Values estimated by a neural network (not first-principles results).

1. O in Ag at 600 K: ML-DFT-r2SCAN free energy of segregation to grain boundaries -0.36 eV
2. YB12/4H-SiC(0001) Schottky junction: ML-r²SCAN with HSE06 band edges (remark: this method failed a lab check) electron barrier 1.19 eV
3. A15 wolfram, dilute Pt dopant: ML-DFT-r2SCAN heat of solution from its element -0.06 eV
4. Zr2IrZn6 [No. 65]: ML-DFT-r2SCAN plasma frequency 3.78 eV
5. ML ZrS2 supported on Ta2Se: ML-r²SCAN+rVV10 with HSE06 band edges (remark: this method failed a lab check) electron barrier 0.26 eV
6. Sr2BiGaO6 [No. 14]: ML-r²SCAN+U and HSE06 electronic permittivity 4.50
7. Mn2CeO6 [No. 150]: ML-r²SCAN+U shear modulus 86 GPa
8. LiO(11-20)/K2SO4(010) heterointerface: ML-r²SCAN+rVV10 with HSE06 band edges valence offset (film less substrate) 1.68 eV
9. a-Zr0.41Te0.34Hf0.25O2: ML-r²SCAN+rVV10 (remark: a learned potential made the glass) density 6.23 g/cm³
10. Cs2NbAtCl5 [No. 42]: ML-r²SCAN+rVV10 mean electron mass 2.55 electron masses
11. AlPSe4 [P-42c]: ML-DFT-r2SCAN hole mass 1.25 m_e
12. ML GaTe supported on Sb(0001): ML-r²SCAN+rVV10 unrelaxed work of separation 0.21 J/m²
13. GaSb/AlAs0.1875Sb0.8125 on AlP(001): ML-HSE06 with spin–orbit coupling (remark: this method failed a lab check) hole barrier from the first layer into the second 0.67 eV
14. LiAl3V2S8 [No. 44]: ML-DFT-r2SCAN bulk modulus 82 GPa
15. SbGeS3 [P-31m], Ge and Sb on each other's sites, charge: 0: ML-r²SCAN+rVV10 energy to exchange two nearby atoms 1.25 eV
16. BiScO3/SrSn0.5Ti0.5O3 on a (001) NdGaO3 substrate: an ML model of a dielectric-dependent hybrid with spin–orbit coupling (remark: this method failed a lab check) electron barrier from the first layer into the second 0.52 eV
17. calcium pentafluoroaluminate(001) surface [No. 15], from the bulk band edges: ML-r²SCAN+U ionization potential 9.38 eV
18. amorphous Al85Si12Ba3 oxide: ML-r²SCAN+rVV10 (remark: a learned potential made the glass) density 3.17 g/cm³
19. amorphous BLaO3 in contact with 4H-SiC: ML-r²SCAN with hybrid band edges (remark: a learned potential made the glass; this method failed a lab check) electron barrier 1.37 eV
20. La5Sn3 [P63/mcm]: ML-DFT-r2SCAN plasma frequency 1.53 eV
21. strontium metavanadate(001) surface [No. 12], from the bulk band edges: ML-DFT-HSE06 ionization potential 7.56 eV
22. film of NbIr(101) on CrGeTe3(0001): ML-r²SCAN+rVV10 with HSE06 band edges (remark: this method failed a lab check) electron barrier 0.29 eV
23. CdAl2SiN4 [No. 31]: ML-DFT-HSE06 energy of formation -1.04 eV per atom
24. ML PbI2 supported on Pt(111): ML-r²SCAN+rVV10 with HSE06 band edges (remark: this method failed a lab check) electron barrier 0.59 eV